According to ML-DFT-r2SCAN, the (130) tetragonal Co₄HfN₅ surface in No. 79 has a work function Φ of 4.48 eV. According to ML-r2SCAN with HSE06 band edges, the β-Ga₂O₃(100)/ZrNi₂Si₂ interface (remark: this method failed a lab check) has an n-type barrier height of 0.15 eV. According to ML-r2SCAN+rVV10 with HSE06 band edges, the Pnma BeAl₂O₄(101)/Cmcm La₃TaO₇(100) interface has a band offset VBM(BeAl₂O₄) − VBM(La₃TaO₇) of -1.46 eV. According to ML-r2SCAN+rVV10, amorphous Y₀.₇₄Zr₀.₁₃Si₀.₀₈B₀.₀₅Ox (remark: a learned potential made the glass) has a mass density of 4.95 g/cm3.